{"compound": "melt-quenched amorphous PS (atomic ratio P:S = 25:75)", "method": "ML-r2SCAN+rVV10", "remark": "a learned potential made the glass", "Young's modulus E [GPa]": 11.6}
{"compound": "NdTi₃Mn₉", "space_group": "I-42m, #121", "method": "ML-r²SCAN", "rigidity modulus [GPa]": 60}
{"compound": "RbPdPaS3", "space_group": "Cmcm", "method": "ML-HSE", "estimated VBM–CBM gap [eV]": 1.68}
{"compound": "ScMo₂O₆", "space_group": "P2₁, #4", "method": "ML-HSE", "estimated VBM–CBM gap [eV]": 1.04}